Surrogate-model predictions:

At the ML-r2SCAN with HSE06's shift level, glassy Y36.7Si2.8O60.6 (remark: a learned potential made the glass; this method failed a lab check) shows a refractive index (633 nm) of 1.96.
According to ML-r²SCAN, cubic Mg4Nb4Co3IrRh4 in F-43m, no. 216 has an interband ε2 at 1 eV of 35.
According to ML-r2SCAN+rVV10, rhombohedral Ba8CoAg2 in R3, no. 146 has a net magnetization of 0.01 T.
According to ML-r2SCAN+U, monoclinic MnCr8Co3O16 in P2, no. 3 has an estimated bandgap volume deformation potential αV of 0.6 eV.
At the ML-r2SCAN+rVV10 with HSE06 band edges level, the P63/mmc Re(10-11)/F-43m ZnTe(100) contact, fit 2 (remark: this method failed a lab check) shows a Schottky barrier Φp of 0.5 eV.
According to ML-r²SCAN, trigonal Y3Zn18Ir4Au3 in P3m1, no. 156 has a reflectance at a wavelength of 550 nm of 55 %.
According to ML-r²SCAN, orthorhombic Mg5LaSc6 in Cmmm, no. 65 has an interband ε2 at 0.5 eV of 70.
At the ML-r2SCAN+rVV10 and r2SCAN level, rhombohedral TbOCl in R-3m, no. 166 shows a mean longitudinal optical phonon energy of 49 meV.